Approximate values from a learned model for possibly hypothetical materials (not first-principles results)

Formula; Symmetry; Functional; Plasma energy [eV]
Hf3Sc3Ga3Cu7Te6P9; P4/nmm; ML-r²SCAN+rVV10; 2.58
MgMnAl2; P2/m; ML-r²SCAN; 3.72